Estimates from a network trained on simulations for possibly hypothetical materials.

Compound  Functional  Remark  Formation energy [eV/atom]
amorphous K46Zr31Ge23 oxynitride with 13% N  ML-r²SCAN+rVV10  a learned potential made the glass  -2.41
non-crystalline Ta-Cu-Al (8 at.% Cu and 3 at.% Al, balance Ta)  ML-r2SCAN  a learned potential made the glass  0.17
amorphous Zr71Ta20Zn9  ML-r2SCAN  a learned potential made the glass  0.12
Zn-La-O glass (cation ratio Zn:La = 86:14)  ML-r²SCAN+rVV10  a learned potential made the glass  -1.88
Zr₂₄.₆Al₁₂.₁O₅₅N₈.₂ glass  ML-r²SCAN+rVV10  a learned potential made the glass  -3.24
silicon aluminum zirconium sodium oxide glass (Si₀.₅₈Al₀.₁₇Zr₀.₁₆Na₀.₀₉O₁.₇₈)  ML-r²SCAN+rVV10  a learned potential made the glass  -3.08
Hf₂₅.₁Y₁₀La₄.₈O₃₅.₅N₂₄.₆ glass  ML-r²SCAN+rVV10  a learned potential made the glass  -2.90
non-crystalline Al-Fe-B-Si (19 at.% Fe, 18 at.% B and 7 at.% Si, balance Al)  ML-r2SCAN  a learned potential made the glass  0.01
aluminum tellurium oxide glass (Al₀.₆₄Te₀.₃₆O₁.₆₈)  ML-r²SCAN+rVV10  a learned potential made the glass  -2.35
non-crystalline Co-Fe-Na (36 at.% Fe and 15 at.% Na, balance Co)  ML-r2SCAN  a learned potential made the glass  0.19
tin gallium zinc oxide glass (Sn₀.₃₅Ga₀.₃₃Zn₀.₃₂O₁.₅₁₅)  ML-r²SCAN+rVV10  a learned potential made the glass  -1.79
Si-B-Al-O glass (cation ratio Si:B:Al = 84:12:4)  ML-r²SCAN+rVV10  a learned potential made the glass  -2.93